Machine-learning estimates, not calculations

{"compound": "MgO", "system": "interstitial Na atom carrying total charge +1, rock-salt", "method": "ML-predicted r2SCAN", "activation energy for migration [eV]": 1.07}
{"compound": "CaF2", "space_group": "Fm-3m", "system": "beryllium migration by the interstitial mechanism, fluorite-type, charge +2", "method": "ML-estimated HSE06", "migration barrier [eV]": 0.96}